Estimated by a model fitted to DFT

monoclinic ZrO$_{2}$, Ba$_\text{Zr}$–Fe$_\text{Zr}$ complex by surrogate HSE06 -> association energy for Ba$_\text{Zr}$ (q = 0) + Fe$_\text{Zr}$ (q = 0) -> (Ba$_\text{Zr}$-Fe$_\text{Zr}$) (q = 0) (positive if bound) 1.13 eV
2H-MoS$_{2}$ in P6$_{3}$/mmc, Cl$_\text{S}$–I$_\text{S}$ complex by surrogate HSE06 -> association energy for E$_{F}$ = E$_{v}$ + E$_{g}$/2 (positive if bound) -0.16 eV
diamond (C), As$_\text{C}$–F$_\text{i}$ complex by estimated HSE06 -> association energy for As$_\text{C}$ (q = +1) + F$_\text{i}$ (q = -1) -> (As$_\text{C}$-F$_\text{i}$) (q = 0) (positive if bound) 0.89 eV
HfO2 in Pca21, La on Hf's site next to W on Hf's site by ML-estimated HSE06 -> association energy for neutral pair from neutral constituents (positive if bound) 3.08 eV
diamond cubic Si in Fd-3m, Sn on Si's site next to interstitial Mn by estimated HSE06 -> association energy for p-type limit, E$_{F}$ = E$_{v}$ (positive if bound) 0.1 eV
4H-SiC, B$_\text{C}$–Zn$_\text{Si}$ complex by surrogate HSE06 -> association energy for B$_\text{C}$ (q = +1) + Zn$_\text{Si}$ (q = +1) -> (B$_\text{C}$-Zn$_\text{Si}$) (q = +2) (positive if bound) 1.62 eV
ceria (CeO2) in Fm-3m, Y on Ce's site next to a vacancy of Ce by surrogate HSE06 -> association energy for Y$_\text{Ce}$ (q = -1) + V$_\text{Ce}$ (q = 0) -> (Y$_\text{Ce}$-V$_\text{Ce}$) (q = -1) (positive if bound) 0.52 eV
rutile GeO2 in P42/mnm, Si on Ge's site next to interstitial Ni by estimated HSE06 -> association energy for E$_{F}$ = E$_{v}$ + E$_{g}$/2 (positive if bound) 0.12 eV
cubic In$_{2}$O$_{3}$, Na$_\text{In}$–O$_\text{i}$ complex by ML-predicted HSE06 -> association energy for Na$_\text{In}$ (q = 0) + O$_\text{i}$ (q = +2) -> (Na$_\text{In}$-O$_\text{i}$) (q = +2) (positive if bound) 1.9 eV
quartz (SiO$_{2}$) in P3$_{2}$21, Sn$_\text{Si}$–Cr$_\text{i}$ complex by estimated HSE06 -> association energy for Sn$_\text{Si}$ (q = 0) + Cr$_\text{i}$ (q = +1) -> (Sn$_\text{Si}$-Cr$_\text{i}$) (q = +1) (positive if bound) 0.51 eV
HfZrO4 in Pc, Fe on Hf's site next to a vacancy of Hf, an ordered alloy by ML-HSE06 -> association energy for Fe$_\text{Hf}$ (q = -2) + V$_\text{Hf}$ (q = -4) -> (Fe$_\text{Hf}$-V$_\text{Hf}$) (q = -6) (positive if bound) -0.92 eV
alpha-Ge, Ga$_\text{Ge}$–Mn$_\text{i}$ complex by ML-HSE06 -> association energy for E$_{F}$ = E$_{v}$ + E$_{g}$/2 (positive if bound) 0.72 eV
zinc-blende GaAs in F$\bar{4}$3m, Hf$_\text{Ga}$–V$_\text{Ga}$ complex by ML-estimated HSE06 -> association energy for Hf$_\text{Ga}$ (q = +1) + V$_\text{Ga}$ (q = -2) -> (Hf$_\text{Ga}$-V$_\text{Ga}$) (q = -1) (positive if bound) 0.82 eV
hexagonal GaN, Ge$_\text{Ga}$–Li$_\text{i}$ complex by ML-HSE06 -> association energy for E$_{F}$ = E$_{v}$ + E$_{g}$/2 (positive if bound) -0.48 eV
beta-Ga$_{2}$O$_{3}$, Ca$_\text{Ga}$–V$_\text{Ga}$ complex by ML-HSE06 -> association energy for Ca$_\text{Ga}$ (q = +1) + V$_\text{Ga}$ (q = +1) -> (Ca$_\text{Ga}$-V$_\text{Ga}$) (q = +2) (positive if bound) 1.71 eV
zinc-blende ZnSe, Li$_\text{Zn}$–Mg$_\text{Zn}$ complex by ML-estimated HSE06 -> association energy for Li$_\text{Zn}$ (q = -1) + Mg$_\text{Zn}$ (q = 0) + h⁺ -> (Li$_\text{Zn}$-Mg$_\text{Zn}$) (q = 0) (positive if bound) 0.04 eV
wurtzite AlN, S$_\text{N}$–O$_\text{i}$ complex by ML-HSE06 -> association energy for S$_\text{N}$ (q = +1) + O$_\text{i}$ (q = 0) -> (S$_\text{N}$-O$_\text{i}$) (q = +1) (positive if bound) 0.18 eV
B4 ZnO, Ga$_\text{Zn}$–Si$_\text{O}$ complex by surrogate HSE06 -> association energy for neutral pair from neutral constituents (positive if bound) 0.24 eV
tetragonal TiSrO$_{3}$ in I4/mcm, Al$_\text{Sr}$–Zn$_\text{Ti}$ complex by ML-HSE06 -> association energy for E$_{F}$ = E$_{v}$ + E$_{g}$/2 (positive if bound) 0.18 eV
zinc-blende InP in F-43m, B on In's site next to interstitial Cr by surrogate HSE06 -> association energy for B$_\text{In}$ (q = 0) + Cr$_\text{i}$ (q = +1) -> (B$_\text{In}$-Cr$_\text{i}$) (q = +1) (positive if bound) 0.3 eV
beta-Si$_{3}$N$_{4}$, P$_\text{N}$–Sr$_\text{Si}$ complex by ML-estimated HSE06 -> association energy for P$_\text{N}$ (q = 0) + Sr$_\text{Si}$ (q = 0) -> (P$_\text{N}$-Sr$_\text{Si}$) (q = 0) (positive if bound) 2.38 eV
α-Al$_{2}$O$_{3}$ in R$\bar{3}$c, Ag$_\text{Al}$–Y$_\text{Al}$ complex by estimated HSE06 -> association energy for neutral pair from neutral constituents (positive if bound) 0.49 eV
ZnGaInO$_{4}$ in P2/m, Hf$_\text{Zn}$–F$_\text{i}$ complex, ordered alloy by surrogate HSE06 -> association energy for neutral pair from neutral constituents (positive if bound) 3.12 eV
2H-WSe$_{2}$, Sn$_\text{W}$–V$_\text{W}$ complex by surrogate HSE06 -> association energy for Sn$_\text{W}$ (q = -2) + V$_\text{W}$ (q = -1) -> (Sn$_\text{W}$-V$_\text{W}$) (q = -3) (positive if bound) 0.14 eV
cubic Y$_{2}$O$_{3}$, Cl$_\text{O}$–Li$_\text{Y}$ complex by estimated HSE06 -> association energy for neutral pair from neutral constituents (positive if bound) 5.7 eV
zircon-type ZrSiO$_{4}$, Sr$_\text{Si}$–F$_\text{i}$ complex by ML-HSE06 -> association energy for Sr$_\text{Si}$ (q = -2) + F$_\text{i}$ (q = -1) -> (Sr$_\text{Si}$-F$_\text{i}$) (q = -3) (positive if bound) -0.01 eV
wurtzite BeO in P63mc, P on Be's site next to Y on Be's site by ML-estimated HSE06 -> association energy for neutral pair from neutral constituents (positive if bound) 3.74 eV
zircon-type HfSiO$_{4}$, C$_\text{Hf}$–Y$_\text{Hf}$ complex by ML-HSE06 -> association energy for C$_\text{Hf}$ (q = 0) + Y$_\text{Hf}$ (q = -1) -> (C$_\text{Hf}$-Y$_\text{Hf}$) (q = -1) (positive if bound) 0.34 eV